- SmPO4 (I41/amd): ML-r2SCAN isochoric specific heat at 298 K 0.406 J/(g K)
- NbNi5 (Cmmm): ML-r2SCAN interband ε2 (0.75 eV) 56
- Sr2Cd4CuGe3P (P-4m2): ML-r2SCAN elastic constant (C33) 95 GPa
- Bi2Te2ICl (P3m1): ML-r2SCAN with spin–orbit coupling conduction spin splitting coefficient α 1.2176 eV Å
- Sn4TeSe3 (R3m): ML-r2SCAN+rVV10 vibrational free energy (200 K) -25.6 meV/atom
- Ca3Ni3Ga (Cmcm): ML-r2SCAN states at Fermi level with spin-orbit coupling 0.534 per eV per atom
- Nb2AlO6 (P6/mmm): ML-r2SCAN colour CIELAB (L*) 41.9
- NpIF6 (C2/m): ML-r2SCAN+rVV10 distance to the next conduction band of its spin 0.09 eV
- Sr3YP3 (P21/c): ML-r2SCAN+rVV10 distance to the next conduction band 0.02 eV
- Zn8B5N10I (Imma), I-site vacancy (V_I): ML-HSE06 (remark: further charges may be stable) transition level below conduction band (+1/0) 0.73 eV
- Ga10H8MgN8O2 (P-1): ML-r2SCAN+rVV10 predicted gap slope with log volume -3.42 eV
- Te3Sn2Bi3 (C2/m): ML-r2SCAN+rVV10 permittivity at 633 nm (ε2) 37.3